Output of a DFT surrogate for possibly hypothetical materials:

With ML-r2SCAN+rVV10 shifted to the HSE06 gap, we obtain for PuAgNaSe3 (Cmcm, #63) a long-wavelength Δn of 0.61. Calculations on Tl2KCsCl4 (P2/m, #10) with ML-r2SCAN+rVV10 shifted to the HSE06 gap yield a long-wavelength Δn of 0.0066.